Predictions of a model fitted to DFT for known or invented materials (not calculations):

According to ML-r2SCAN meta-GGA, tetragonal CaNiGa₄ (space group I-4, no. 82) has a resistivity times mean free path along worst axis of 21.8 ×10⁻¹⁶ Ω m².
According to ML-r2SCAN meta-GGA, trigonal MgZn₆CrFe₆ (space group P-3m1, no. 164) has a lowest plasmon of 14.5 eV.
According to ML-r2SCAN meta-GGA, CaCu9Ga2 (space group R-3m) has a plasmonic quality −ε1/ε2 at 633 nm of 1.02.
According to ML-r2SCAN+rVV10, Ba2CuIn (space group Amm2) has a states at Fermi level of 0.77 per eV per atom.
According to ML-r2SCAN meta-GGA, tetragonal Y₂Pt₄AgP₃ (space group P-4m2, no. 115) has a reflectance (dip in reflectance) of 39.1 %.
At the ML-r2SCAN shifted to the HSE06 gap level, triclinic Cu₂Mg(PO₄)₂ (space group P1, no. 1) shows an efficiency of an ideal solar cell 0.5 μm thick by direct absorption of 0.1 %.
At the ML-r2SCAN meta-GGA level, orthorhombic Mo₁₃Ru₃ (space group Amm2, no. 38) shows a states at Fermi level of 0.74 per eV per atom.
According to ML-r2SCAN meta-GGA, Hf30Sc2InAs31N (space group P3m1) has a volume of 19.5 Å³/atom.